ML-r²SCAN+rVV10 predicts that amorphous Sb45Se19Te36 (remark: a learned potential made the glass) has a Young's modulus of 21.0 GPa. ML-r²SCAN+rVV10 gives glassy 59Bi2O3·41La2O3 (remark: a learned potential made the glass) a Young's modulus of 48.2 GPa. ML-DFT (r2SCAN) predicts that melt-quenched amorphous Co79Al8P13 (remark: a learned potential made the glass; the modulus is about 15% above a fully relaxed glass's) has a Young's modulus of 159 GPa. ML-r²SCAN+rVV10 predicts that glassy Fe49N42H9 (ρ = 2.060 g/cm³) (remark: a learned potential made the glass) has a Young's modulus of 133 GPa. ML-r²SCAN+rVV10 predicts that glassy Al42C36N22 (ρ = 3.289 g/cm³) (remark: a learned potential made the glass) has a Young's modulus of 389 GPa. ML-r²SCAN+rVV10 predicts that amorphous Hf79Sc14Si7 oxide (remark: a learned potential made the glass) has a Young's modulus of 143 GPa. ML-r²SCAN+rVV10 gives glassy 69.3HfO2·23.5La2O3·7.2Y2O3 (remark: a learned potential made the glass) a Young's modulus of 111 GPa. ML-r²SCAN+rVV10 gives amorphous Sn54Zn46 oxide (remark: a learned potential made the glass) a Young's modulus of 117 GPa.